Estimates for ideal, clean interfaces

[ML-r2SCAN+rVV10] P6/mmm YCo5(10-10) on a P6_3/mmc Pt2Si3(0001) substrate: work of separation per unit area = 4.13 J/m2
[ML-r2SCAN+rVV10] Pnma SrRuO3(010) on a Fm-3m YP(100) substrate: work of separation per unit area = 3.43 J/m2
[ML-r2SCAN+rVV10] Pm-3n Mo3Si(100) on a R3m Sb2TeSe2(0001) substrate (remark: this method failed a lab check: work of separation): work of separation per unit area = 2.27 J/m2
[ML-r2SCAN+rVV10] P6_3/mmc BaAgP(0001) on a F-43m AlSb(111)A substrate: work of separation per unit area = 0.75 J/m2